rhombohedral SrLaRh [R-3m, #166], Rh vacancy migration, path: the easiest by ML-r²SCAN on a learned potential's paths -> barrier height for migration 1.3 eV
Al7BN8 [Cm], neutral N vacancy, N-rich by ML-r²SCAN -> E_form 5.1 eV
Zn3GaN3 [P2/m] by ML-HSE06 -> electronic dielectric constant 6.5
AlSb (110) covered by RuO2 by ML-r²SCAN -> areal energy density of the interface -4.8 J m-2